Estimated by a model fitted to DFT

{"compound": "Fm-3m LaMg3(100) on Pm-3m PbTiO3(100)", "method": "ML-estimated r2SCAN+rVV10", "remark": "this method failed a lab check: work of separation", "interface separation energy [J/m^2]": 2.3}
{"compound": "Sb2Te2Se (0001) (R-3m)/NaBr (100) (Fm-3m) stack", "method": "ML-estimated r2SCAN+rVV10", "interface separation energy [J/m^2]": 0.21}
{"compound": "Cu3Au (111)/YB-terminated YB2 (11−21) (aluminium diboride structure)", "method": "ML-estimated r2SCAN+rVV10", "remark": "this method has passed no lab check, and failed one on pairs that react", "work of interfacial separation per unit area [J/m^2]": 2.79}
{"compound": "NdCd (110) (Pm-3m)/SrNb2O6 (010) (P21/c) stack", "method": "ML-estimated r2SCAN+rVV10", "remark": "this method failed a lab check: work of separation", "interface separation energy [J/m^2]": 1.61}
{"compound": "Ti3SiC2 (0001) (P63/mmc)/La2BiO2 (103) (I4/mmm) stack", "method": "ML-estimated r2SCAN+rVV10", "interface separation energy [J/m^2]": 2.53}
{"compound": "YPt2 (111) (Fd-3m)/WSi2 (001) (I4/mmm) stack", "method": "ML-estimated r2SCAN+rVV10", "interface separation energy [J/m^2]": 3.8}
{"compound": "Nb21S8 (100) (I4/m)/WSe2 (0001) (P63/mmc) stack", "method": "ML-estimated r2SCAN+rVV10", "remark": "this method failed a lab check: work of separation", "interface separation energy [J/m^2]": 0.91}
{"compound": "Er (0001) (P63/mmc)/Ca5P3O12F (0001) (P63/m) stack", "method": "ML-estimated r2SCAN+rVV10", "remark": "this method failed a lab check: work of separation", "interface separation energy [J/m^2]": 1.34}
{"compound": "Fm-3m Pb(111) on Cmcm BaPdS2(110)", "method": "ML-estimated r2SCAN+rVV10", "remark": "this method failed a lab check: work of separation", "interface separation energy [J/m^2]": 0.54}
{"compound": "LuNbO4 (22-1) (C2/c)/KPrS2 (0001) (R-3m) stack", "method": "ML-estimated r2SCAN+rVV10", "interface separation energy [J/m^2]": 0.4}
{"compound": "YSi (010) (Cmcm)/NaN3 (11-20) (R-3m) stack", "method": "ML-estimated r2SCAN+rVV10", "remark": "this method failed a lab check: work of separation", "interface separation energy [J/m^2]": 0.65}
{"compound": "Pd3Te2 (010) (Cmcm)/Cu (111) (Fm-3m) stack", "method": "ML-estimated r2SCAN+rVV10", "interface separation energy [J/m^2]": 2.18}